## copper mercury gallium sulfide (CuHg2GaS4) [I-4], point defect Ni_Ga
ML-r2SCAN with HSE06 band edges results
remark: further charges may be stable
transition level above valence band (+1/0): 0.37 eV

## Bi2HgSe2S2 [R-3m], point defect S_Bi
ML-r2SCAN with HSE06 band edges results
remark: further charges may be stable
transition level above valence band (+1/0): 0.56 eV

## BaZnTe2O7 [Ama2], point defect Se_O
ML-DD-RSH-CAM results
remark: further charges may be stable
transition level above valence band (+1/0): 2.63 eV

## beryllium carbide (Be2C) [Fm-3m], point defect P_C
ML-r2SCAN with HSE06 band edges results
remark: further charges may be stable
transition level above valence band (+1/0): 1.88 eV

## Be2Ge2As3P [C2], point defect v_As
ML-r2SCAN with HSE06 band edges results
remark: further charges may be stable
transition level above valence band (+1/0): 0.33 eV

## magnesium cadmium zinc selenide (Mg2CdZnSe4) [I-42m], point defect B_Mg
ML-r2SCAN+rVV10 with HSE06 band edges results
remark: further charges may be stable
transition level above valence band (+1/0): 2.41 eV

## CaB4S7 [Pmn21], point defect Fe_Ca
ML-r2SCAN with HSE06 band edges results
remark: further charges may be stable
transition level above valence band (+1/0): 0.44 eV

## Cs8Ag16Se3S9 [R3m], point defect Ba_Cs
ML-r2SCAN with HSE06 band edges results
remark: further charges may be stable
transition level above valence band (+1/0): 2.21 eV

## strontium arsenide (Sr3As4) [Fdd2], point defect Mo_As
ML-DD-RSH-CAM results
remark: further charges may be stable
transition level above valence band (+1/0): 0.72 eV

## scandium aluminum indium nitride (ScAl3In4N8) [Pc], point defect Sc_i
ML-r2SCAN with HSE06 band edges results
remark: further charges may be stable
transition level above valence band (+1/0): 2.66 eV

## titanium oxide (TiO2) [I41/amd], point defect Ta_Ti
ML-r2SCAN with HSE06 band edges results
remark: further charges may be stable
transition level above valence band (+1/0): 3.64 eV

## AgGa4P3Se2 [C2], point defect v_P
ML-r2SCAN+rVV10 with HSE06 band edges results
remark: further charges may be stable
transition level above valence band (+1/0): 0.57 eV

## In4As3P [P-43m], O on P's site
ML-HSE06 results
remark: further charges may be stable
transition level above valence band (+1/0): 0.66 eV

## RuIn3 intermetallic [P42/mnm], point defect H_i
ML-r2SCAN with HSE06 band edges results
remark: further charges may be stable
transition level above valence band (+1/0): 0.54 eV

## AgPaSiO5 [C2/c], point defect F_O
ML-r2SCAN with HSE06 band edges results
remark: further charges may be stable
transition level above valence band (+1/0): 2.98 eV

## TiOCl2 [C2/m], point defect F_O
ML-r2SCAN+rVV10 with HSE06 band edges results
remark: further charges may be stable
transition level above valence band (+1/0): 2.69 eV